These calculated values have been blurred a little, so none is exact.

Approximate r²SCAN puts the upper bound to the energy barrier for migration in three dimensions for diffusion of interstitial P in hexagonal La2O3 (q = -1) at about 1.98 eV.
In approximate r²SCAN, the upper bound to the energy barrier for migration in three dimensions associated with diffusion of interstitial Ni in rhombohedral YOF (q = 0) is about 1.44 eV.
Evaluating the upper bound to the energy barrier for migration in three dimensions for diffusion of interstitial Si in ordered zinc blende In0.5Ga0.5As (q = +2) with approximate r²SCAN gives about 1.17 eV.
If you need the upper bound to the energy barrier for migration in three dimensions for F migration by the vacancy mechanism in Al2O3 (C2/m, θ-phase, on O's site, paired with a vacancy of O, charge +1) (remark: At the highest saddle the closed shell isn't the lowest electronic state), approximate r²SCAN gives 4.64 eV.
With approximate r²SCAN, the upper bound to the energy barrier for migration in three dimensions for Cl migration by the interstitial mechanism in GeO2 (P42/mnm, rutile, charge +1) is about 1.5 eV.
Approximate r²SCAN | diffusion of interstitial Si in wurtzite GaN (q = +4) (remark: In r2SCAN another form that isn't compact lies up to 0.1 eV below the one that the barrier counts from) | upper bound to the energy barrier for migration in three dimensions | about 2.3 eV
The short answer is that the approximate r²SCAN upper bound to the energy barrier for migration in three dimensions for diffusion of interstitial Ge in monoclinic ZrO2 (q = +4) is 2.95 eV.
For the upper-bound migration energy Em parallel to the (1 0 0) plane for As migration by the interstitial mechanism in Ga2O3 (C2/m, β-phase, charge +3), the approximate r²SCAN value is about 1.3 eV.
The predicted upper-bound migration energy Em parallel to the (0 0 1) plane for Ti migration by the vacancy mechanism in Ga2O3 (C2/m, β-phase, on Ga's site, paired with a vacancy of Ga, charge -2), using approximate r²SCAN, is about 2.95 eV.
As for Zn migration by the vacancy mechanism in BeO (P63mc, wurtzite, on Be's site, paired with a vacancy of Be, charge -2), the upper bound to the energy barrier for migration in three dimensions with approximate r²SCAN comes out at 1.4 eV.
Method: approximate r²SCAN; property: upper-bound migration energy Em parallel to the (0 0 1) plane; structure: diffusion of interstitial Ta in rutile SnO2 (q = +5) (remark: r2SCAN's barrier changed by -0.42 eV from the smaller supercell to the larger, so it may not be converged in the cell's size; The lowest form's or the saddle's largest moves, in the smaller cell and then in HSE06, add up to over 0.8 Å, so HSE06's value is less sure); value: 1.19 eV.
For diffusion of interstitial H in wurtzite BeO (q = +1), the approximate r²SCAN upper bound to the energy barrier for migration in three dimensions is about 0.93 eV.
For the upper bound to the energy barrier for migration in three dimensions of diffusion of interstitial Sb in 4H-SiC (q = +3), approximate r²SCAN yields 3.4 eV.
The upper bound to the energy barrier for migration in three dimensions obtained with approximate r²SCAN for diffusion of interstitial Zr in ordered zinc blende In0.5Ga0.5As (q = +2) is about 1.29 eV.
With exchange and correlation described by approximate r²SCAN, the upper bound to the energy barrier for migration in three dimensions for diffusion of interstitial Sn in orthorhombic YF3 (q = +4) is 2.05 eV.
The approximate r²SCAN number for the upper bound to the energy barrier for migration in three dimensions of Be migration by the interstitial mechanism in SiC (P63mc, 4H, charge +2) is about 2.34 eV.
Here the upper bound to the energy barrier for migration in three dimensions for diffusion of interstitial Ta in wurtzite GaN (q = +2, unpaired electrons: 1) is given by approximate r²SCAN as about 1.63 eV.
Next is K migration by the interstitial mechanism in GeO2 (P3121, α-quartz, charge +1), where approximate r²SCAN puts the upper bound to the energy barrier for migration in three dimensions at about 1.5 eV.
